Estimates, from a fitted model

Columns: ML-estimated point of fusion [K]; ML-estimated thermal conductivity [W/(m K)]
CuSb(AsSe$_3$)$_2$ = 692 1.04
RbCd$_2$ = 570 11.0
K$_7$La$_2$AuBr$_{16}$ = 776 0.459
Rb$_2$SeBr$_6$ = 875 0.56
Zn$_3$SnS$_5$ = 1299 2.46
Na$_3$InI$_6$O$_{18}$ = 782 0.99
MnGeP$_2$ = 1169 13.2
MgI = 889 12.1
Ir$_{0.91}$Se$_{1.88}$O$_{0.12}$ (Pa$\bar{3}$) = 1503 3.87
HIn$_2$ = 420 44.8
ErAgS2 = 1483 1.10
GdLi = 981 16.9
Li$_2$CuF$_4$ = 964 2.61
Sn$_2$As = 645 19.4
LaScS$_3$ = 1845 1.75
Pd(SbF6)2 (P-1) = 571 2.11
BiOsSe = 1488 4.56
FeGe$_4$ = 892 9.6
Ti$_{0.95}$Sn$_{0.05}$S$_2$ = 1404 4.67
YbO$_2$ = 2248 5.8
Hg$_3$MoO$_6$ = 917 1.39
K$_8$CeO$_6$ = 1195 2.02
Tl$_2$Cu (Fddd) = 559 35.2
Ag2ZnPbSe4 = 1028 0.86